Estimates from a network trained on simulations for real and hypothetical materials (not calculations):

ML-DFT-r2SCAN gives Y4Pd3Au (space group R-3m) a bulk modulus B of 97 GPa.
ML-r2SCAN with HSE06 band edges gives an Au dopant on an Al site (AuAl) in GaAl<sub>3</sub>N<sub>4</sub> (space group Pm) (in the growth that favours it most) (remark: further charges may be stable) a defect formation energy with E<sub>F</sub> halfway between the VBM and CBM of 6.36 eV.
ML-DFT-r2SCAN predicts that a dilute Al solute in Mn (space group I-43m) has a solution energy relative to the elemental solute of -0.81 eV.
ML-r2SCAN+rVV10 gives PdHg(101)/Hf<sub>3</sub>Al<sub>3</sub>C<sub>5</sub>(0001) (remark: this method failed a lab check) a work of separation per unit area of 2.80 J/m^2.
ML-DD-RSH-CAM predicts that Sr<sub>3</sub>AlP<sub>3</sub> (space group P6<sub>3</sub>/m) has a predicted VBM–CBM gap of 2.05 eV.
ML-DFT-r2SCAN predicts that an isolated Te impurity in zirconium (space group Im-3m) has a solution energy relative to the elemental solute of -1.29 eV.
an ML model of a learned potential gives a-AlSiTaO<sub>x</sub>N<sub>y</sub> (Al:Si:Ta = 62:31:7, O:N = 85:15) a density (d) of 3.25 g/cm3.
ML-r2SCAN+rVV10 with HSE06 band edges predicts that an Os(0001) contact to BaF<sub>2</sub>(111), lattice match 3 (remark: this method failed a lab check) has an electron Schottky barrier of 3.42 eV.